Estimates from a network trained on simulations (not simulated directly)

Al0.3125Ga0.6875As0.625Sb0.375/Ga0.6875In0.3125P heterojunction, strained to GaAs (110) | ML-HSE06+SOC (remark: this method failed a lab check) | valence-band offset (Al0.3125Ga0.6875As0.625Sb0.375 minus In0.3125Ga0.6875P): 0.86 eV
C4H3ClO4 (space group P21/c, #14), As atom occupying an O lattice site (As_O) | ML-HSE06 hybrid DFT (remark: further charges may be stable) | charge-state transition level (1-/0) referenced to the VBM: 2.58 eV
praseodymium lanthanum tungsten nitride (PrLaW2N6) (space group P21/m, #11) | ML-r2SCANh | total (electronic + ionic) dielectric constant: 20.1
calcium manganese selenide (Ca2MnSe3) (space group Pnma, #62), neutral Mn monovacancy (V_Mn), Mn-rich | ML-r2SCAN+rVV10 | formation energy: 2.82 eV
AcZr2 (space group Cmcm), (110) surface | ML-r2SCAN+rVV10 | work function Φ: 2.94 eV
Ba2Zn7F18 (space group P-1) | ML-r2SCAN+rVV10 | estimated energy gap: 4.90 eV
Ca2Rb2NClF2 (space group R-3m, #166) | ML-r2SCAN meta-GGA | bulk modulus K: 43.4 GPa
Zr0.9Er0.1O1.67N0.19/4H-SiC heterojunction | ML-r2SCAN with hybrid band edges (remark: a learned potential made the glass; this method failed a lab check; 4f levels left out) | CBO (Zr0.9Er0.1O1.67N0.19 relative to 4H-SiC): 0.05 eV
monolayer ZrSe2 on ZrSiTe | ML-r2SCAN+rVV10 with HSE06 band edges (remark: this method failed a lab check) | n-type SBH: 0.28 eV
a-Sn-Zn-Ga-In-O (cation ratio Sn:Zn:Ga:In = 62:21:11:6) | ML-r2SCAN+rVV10 (remark: a learned potential made the glass) | density: 6.36 g/cc
MgHfNaRbTe4 (space group P422, #89) | ML-HSE06 hybrid DFT | electronic contribution to the dielectric constant: 6.58
a-Te-Se-As-Ga (21 at.% Se, 13 at.% As and 8 at.% Ga, balance Te) | ML-r2SCAN+D3 (remark: a learned potential made the glass) | estimated Eg excluding tail states: 1.01 eV